Machine-learning estimates, not calculations

When Fm-3m Ag(111) on Fm-3m Cs2TeCl6(110) is calculated with ML-estimated r²SCAN+rVV10 (remark: this method failed a lab check: work of separation), the work of separation is 0.3 J/m². We ran ML-estimated r²SCAN+rVV10 on Immm V3B4(001) on P-3m1 MgI2(0001) (remark: this method failed a lab check: work of separation) and found that its work of separation is 0.5 J/m². When layered LiNbO$_{2}$ (0001) covered by tetragonal Ta$_{2}$Ni (110) is calculated with ML-estimated r²SCAN+rVV10 (remark: this method failed a lab check: work of separation), the work of separation is 1.5 J/m². We ran ML-estimated r²SCAN+rVV10 on rhombohedral MgCN$_{2}$ (01-12) covered by orthorhombic Cu$_{2}$CdGeS$_{4}$ (010) and found that its work of separation is 0.3 J/m². We ran ML-estimated r²SCAN+rVV10 on I41/amd Sn(110) on I-42d CdGeAs2(110) (remark: this method failed a lab check: work of separation) and found that its work of separation is 0.8 J/m². We ran ML-estimated r²SCAN+rVV10 on zircon-type TaBO$_{4}$ (110) covered by monoclinic ZnV$_{2}$O$_{6}$ (10-1) and found that its work of separation is 0.7 J/m². When Be(0001) on K-ended KMgF3(001) (cubic perovskite structure) is calculated with ML-estimated r²SCAN+rVV10 (remark: this method failed a lab check: a work of adhesion's change between two substrates), the work of separation is 0.3 J/m². When cubic LaSn$_{3}$ (100) covered by cubic MgAu (110) is calculated with ML-estimated r²SCAN+rVV10, the work of separation is 1.5 J/m². When cubic ZrO$_{2}$ (111) covered by CsCl-type NdCd (111) is calculated with ML-estimated r²SCAN+rVV10 (remark: this method failed a lab check: work of separation), the work of separation is 1.3 J/m². When trigonal SrMg$_{2}$As$_{2}$ (0001) covered by stannite Ag$_{2}$ZnSnS$_{4}$ (001) is calculated with ML-estimated r²SCAN+rVV10, the work of separation is 1.3 J/m². We ran ML-estimated r²SCAN+rVV10 on P6/mmm MgB2(10-11) on R-3m LiPb(11-20) and found that its work of separation is 1.3 J/m². We ran ML-estimated r²SCAN+rVV10 on P-3m1 Ta2C(01-11) on P63/mmc Zr(10-11) and found that its work of separation is 4.5 J/m². We ran ML-estimated r²SCAN+rVV10 on cubic Ir (110) covered by cubic HoTl (111) and found that its work of separation is 4.5 J/m². We ran ML-estimated r²SCAN+rVV10 on Cmcm ZrGe2(010) on Fm-3m LuN(100) (remark: this method failed a lab check: work of separation) and found that its work of separation is 1.4 J/m². When Pca21 PtGeSe(010) on P4/nmm BiOCl(001) is calculated with ML-estimated r²SCAN+rVV10, the work of separation is 0.2 J/m². When hexagonal Ti$_{5}$Si$_{3}$ (10-11) covered by D03 LaMg$_{3}$ (110) is calculated with ML-estimated r²SCAN+rVV10, the work of separation is 2.4 J/m². We ran ML-estimated r²SCAN+rVV10 on RuAl(110) on VSi2(0001) (C40 structure) (remark: this method has passed no lab check, and failed one on pairs that react) and found that its work of separation is 4.5 J/m². When cubic CdS (110) covered by hexagonal Zr$_{5}$Si$_{3}$ (10-11) is calculated with ML-estimated r²SCAN+rVV10 (remark: this method failed a lab check: work of separation), the work of separation is 2.2 J/m². We ran ML-estimated r²SCAN+rVV10 on L10 MnPt (110) covered by orthorhombic Ru$_{5}$Si$_{3}$ (100) and found that its work of separation is 3.9 J/m². We ran ML-estimated r²SCAN+rVV10 on orthorhombic YF$_{3}$ (010) covered by cubic PbTe (100) and found that its work of separation is 0.2 J/m². We ran ML-estimated r²SCAN+rVV10 on rhombohedral Bi$_{2}$Se$_{3}$ (0001) covered by tetragonal TaO$_{2}$ (110) (remark: this method failed a lab check: work of separation) and found that its work of separation is 0.6 J/m². When cubic AgCl (100) covered by L12 Ni$_{3}$Si (100) is calculated with ML-estimated r²SCAN+rVV10 (remark: this method failed a lab check: work of separation), the work of separation is 1.7 J/m². When Pm-3m FeRh(100) on C2/c Cu6Sn5(001) is calculated with ML-estimated r²SCAN+rVV10, the work of separation is 3.2 J/m². When cubic YSe (100) covered by hexagonal NbSi$_{2}$ (0001) is calculated with ML-estimated r²SCAN+rVV10, the work of separation is 2 J/m². We ran ML-estimated r²SCAN+rVV10 on I4/mmm TaNi2(112) on I-42d AgGaTe2(110) (remark: this method failed a lab check: work of separation) and found that its work of separation is 2.2 J/m². When monoclinic Cu$_{2}$SiSe$_{3}$ (010) covered by cubic TiW (110) [bcc (110)] is calculated with ML-estimated r²SCAN+rVV10 (remark: this method failed a lab check: work of separation), the work of separation is 3 J/m². We ran ML-estimated r²SCAN+rVV10 on C2/m Y2Si2O7(110) on F-43m NbRuSb(110) and found that its work of separation is 1.3 J/m². We ran ML-estimated r²SCAN+rVV10 on rutile IrO$_{2}$ (110) covered by CsCl-type YbIn (110) and found that its work of separation is 3.5 J/m². When R32 Ni3Se2(10-11) on P4/nmm NaMgAs(101) is calculated with ML-estimated r²SCAN+rVV10 (remark: this method failed a lab check: work of separation), the work of separation is 0.7 J/m². We ran ML-estimated r²SCAN+rVV10 on rutile IrO$_{2}$ (110) covered by tetragonal MnIr (110) and found that its work of separation is 3.5 J/m². When tetragonal Mn$_{2}$Au (001) covered by tetragonal V$_{8}$N (110) is calculated with ML-estimated r²SCAN+rVV10, the work of separation is 4 J/m². We ran ML-estimated r²SCAN+rVV10 on tetragonal AlGaAs$_{2}$ (100) [zincblende (110)] covered by tetragonal LaCuOS (102) and found that its work of separation is 1.1 J/m².